Estimated by a model fitted to DFT

We ran surrogate r2SCAN+rVV10 on Zr2Si(211) (I4/mcm)/NbPd3(101) (I4/mmm) and found that its work of separation is 3.89 J m-2. We ran surrogate r2SCAN+rVV10 on YMg(111) (Pm-3m)/MoP(0001) (P-6m2) and found that its work of separation is 3.31 J m-2.